Machine-learning estimates, not calculations

[surrogate HSE06 hybrid DFT] 4H-SiC (P63mc), vanadium (V, which isn't a vacancy) on Si's site next to interstitial Be: binding energy E_b (energy released on pairing) for (vanadium_{Si}–Beᵢ)′ formed from vanadium_{Si}′ + Beᵢ× = 0.97 eV